Surrogate-model predictions for materials that may not exist (not calculations)

ML-DFT (r2SCAN) gives crystalline Pt3Mo on amorphous ZrO2 with 4.5 O/nm² between them (remark: a learned potential made the glass; this method failed a lab check) an EWF of 5.28 eV. ML-DFT (r2SCAN) predicts that crystalline Tc3Al on amorphous HfSiO4 (remark: a learned potential made the glass; this method failed a lab check) has an EWF of 4.50 eV. ML-DFT (r2SCAN) predicts that a-Al2O3 with a Sc3Zr overlayer (remark: a learned potential made the glass; this method failed a lab check) has an EWF of 3.47 eV. ML-DFT (r2SCAN) predicts that a-HfO2 with a Ta3Co overlayer, interfacial oxygen 4.5 nm⁻² (remark: a learned potential made the glass; this method failed a lab check) has an EWF of 3.98 eV. ML-DFT (r2SCAN) predicts that a-HfO2 with a NbRh overlayer (remark: a learned potential made the glass; this method failed a lab check) has an EWF of 3.96 eV. ML-DFT (r2SCAN) gives a-HfSiO4 with a crystalline TaZrC2 overlayer, interfacial oxygen 7 nm⁻² (remark: a learned potential made the glass; this method failed a lab check) an EWF of 4.05 eV. ML-DFT (r2SCAN) predicts that a-ZrO2 with a crystalline HfTaC2 overlayer (remark: a learned potential made the glass; this method failed a lab check) has an EWF of 3.83 eV. ML-DFT (r2SCAN) predicts that Sr3Ca on amorphous HfSiO4 with 4.5 O/nm² between them (remark: a learned potential made the glass; this method failed a lab check) has an EWF of 3.69 eV.